Machine-learning estimates for known or invented materials:

1. P4ZnAl3 (P4/mmm): ML-r2SCAN resistivity times mean free path 27 ×10⁻¹⁶ Ω m²
2. HfCu2Se3 (P21/m, monoclinic): ML-r²SCAN+rVV10 electron density of states mass 1.6 m_e
3. Al3Pd2 (P63/mmc, hexagonal): ML-r2SCAN least unscreened plasma energy over polarisations 4.6 eV
4. NaLiV2O6 (C2/c): ML-r2SCAN r2SCAN gap without the coupling 3.5 eV
5. Pr7Fe3Ni9Ru (Pmma): ML-r2SCAN (remark: 4f moments left out) lead of parallel spins over the best other order -15 meV per magnetic atom
6. PdRhY2 (Fm-3m, cubic): ML-r2SCAN elastic constant (C12) 85 GPa
7. Rh2InSn (I4/mmm): ML-r2SCAN wavelength (dip in reflectance) 600 nm
8. Pd2PtAg (Cmmm): ML-r2SCAN interband ε2 (5 eV) 4.6
9. PdTi6Sb2 (P-62m, hexagonal): ML-r2SCAN transverse sound speed 3.0 km/s
10. La3BiTe6 (R-3m, rhombohedral): ML-r²SCAN+rVV10 predicted least direct gap with spin-orbit coupling 1.0 eV
11. Sc2ZrGa6 (P6/mmm): ML-r2SCAN absorption of a small sphere in water (700 to 1350 nm) 5.2 μm²/μm³
12. HgMgSb4S8 (R3m, rhombohedral): ML-r²SCAN shifted to the HSE06 gap onset of direct absorption at 10 per μm 2.1 eV